NdAuIn (P-62m)
functional: ML-r²SCAN
bare plasma frequency ωpl: 3.08 eV

TiSb2(112) grown on Al(110) (Fd-3m)
functional: ML-r2SCAN+rVV10
remark: this method failed a lab check
W_sep: 1.59 J m-2

amorphous Te42Zr38Se20
functional: ML-r2SCAN with HSE06's shift
remark: a learned potential made the glass; this method failed a lab check
estimated Eg (Tauc): 1.54 eV

SnS2(0001) grown on BAsO4(100)
functional: ML-r2SCAN+rVV10
remark: this method failed a lab check
W_sep: 0.15 J m-2

Cu2CdGeSeS3 (Cm), interstitial Li
functional: an ML model of the study of a defect (r2SCAN, against HSE06's band edges)
remark: further charges may be stable
formation energy of the defect with the Fermi level at mid-gap, under growth conditions that favour it: 0.99 eV

amorphous Ta65Ga29Al6 oxynitride with 29% N
functional: ML-r²SCAN
remark: a learned potential made the glass
static k value: 18.4

Os(0001)/1L-GaSe junction
functional: ML-r2SCAN+rVV10 with HSE06 band edges
remark: this method failed a lab check
n-SBH: 0.87 eV

TaSe (P-6m2)
functional: ML-r²SCAN
bare plasma frequency ωpl: 5.93 eV

LaAl2P2 (P4/nmm), (103) facet
functional: ML-RPBE
RPBE ΔE_ads(*O): -1.79 eV

CeScSi-type GdTiGe, neutral Gd vacancy defect, Gd-rich limit
functional: ML-r²SCAN
defect formation enthalpy ΔHf: 3.39 eV

Y2(SO3)3 (P63/m)
functional: ML-r²SCAN
hole effective mass mp*: 10.1 m_e

TaN(100)/1L-WSSe (S side down) junction
functional: ML-r2SCAN+rVV10
work per unit area to rigidly separate the interface: 1.47 J m-2